Machine-learning estimates, not calculations

{"formula": "HfRu (110)/Rb2PbCl6 (110)", "xc": "ML-r2SCAN+rVV10", "remark": "this method failed a lab check: work of separation", "work of separation [J/m²]": 2.2}
{"formula": "SrPd5 (0001)/CaZn2P2 (0001)", "xc": "ML-r2SCAN+rVV10", "remark": "this method failed a lab check: work of separation", "work of separation [J/m²]": 2.3}
{"formula": "MoN (10-10)/Cs2HgO2 (101)", "xc": "ML-r2SCAN+rVV10", "remark": "this method failed a lab check: work of separation", "work of separation [J/m²]": 0.4}
{"formula": "Cr (110)/Sb2Te2Se (0001)", "xc": "ML-r2SCAN+rVV10", "remark": "this method failed a lab check: work of separation", "work of separation [J/m²]": 1.5}
{"formula": "Ta-terminated TaB2 (0001) (aluminium diboride structure)/Li (110) interface", "xc": "ML-r2SCAN+rVV10", "remark": "this method has passed no lab check, and failed one on pairs that react", "work of separation [J/m²]": 2.4}
{"formula": "Ti9Se2 (010)/Pt2Si (101)", "xc": "ML-r2SCAN+rVV10", "work of separation [J/m²]": 2.5}
{"formula": "Pm-3m ScAl3(100) on Pa-3 CuS2(100)", "xc": "ML-r2SCAN+rVV10", "work of separation [J/m²]": 3.1}
{"formula": "Ca (110)/YGa2 (11-20)", "xc": "ML-r2SCAN+rVV10", "work of separation [J/m²]": 1.9}
{"formula": "FePt (101)/β-W (111)", "xc": "ML-r2SCAN+rVV10", "work of separation [J/m²]": 4.8}
{"formula": "P6/mmm SrAg5(0001) on I4/mcm TiSb2(110)", "xc": "ML-r2SCAN+rVV10", "work of separation [J/m²]": 1.9}
{"formula": "TmMg (100)/HfW2 (110)", "xc": "ML-r2SCAN+rVV10", "work of separation [J/m²]": 3.7}
{"formula": "MgB2 (10−11) (aluminium diboride structure)/Bi (0001) interface", "xc": "ML-r2SCAN+rVV10", "remark": "this method has passed no lab check, and failed one on pairs that react", "work of separation [J/m²]": 0.9}
{"formula": "ε-GaSe (0001)/RbHgF3 (100)", "xc": "ML-r2SCAN+rVV10", "work of separation [J/m²]": 0.4}
{"formula": "β-W (100)/TiSi (210)", "xc": "ML-r2SCAN+rVV10", "work of separation [J/m²]": 4.6}
{"formula": "ScSi (010)/MnGa (001)", "xc": "ML-r2SCAN+rVV10", "work of separation [J/m²]": 2.6}
{"formula": "Nb2O5 (111) (B-type pentoxide structure)/TiAl (101) interface", "xc": "ML-r2SCAN+rVV10", "remark": "this method failed a lab check: a work of adhesion's change between two substrates", "work of separation [J/m²]": 2.3}
{"formula": "I4/mmm TiGa3(112) on R32 Ni3S2(01-12)", "xc": "ML-r2SCAN+rVV10", "work of separation [J/m²]": 2.6}
{"formula": "NaNO3 (10-14)/CaSe (100)", "xc": "ML-r2SCAN+rVV10", "work of separation [J/m²]": 0.3}
{"formula": "V (100)/PtGe (011)", "xc": "ML-r2SCAN+rVV10", "work of separation [J/m²]": 3.4}
{"formula": "ScAlCO (01-12)/SiO2 (001) [I-42d]", "xc": "ML-r2SCAN+rVV10", "work of separation [J/m²]": 1.5}
{"formula": "TmIn3 (100)/ZrC (100)", "xc": "ML-r2SCAN+rVV10", "work of separation [J/m²]": 2.4}
{"formula": "NaCl (100)/RbLaSe2 (0001)", "xc": "ML-r2SCAN+rVV10", "work of separation [J/m²]": 0.2}
{"formula": "Pm-3m Ti3AlC(100) on Fm-3m CdO(100)", "xc": "ML-r2SCAN+rVV10", "remark": "this method failed a lab check: work of separation", "work of separation [J/m²]": 2.7}
{"formula": "IrSi (011)/Pd2B (110)", "xc": "ML-r2SCAN+rVV10", "work of separation [J/m²]": 2.6}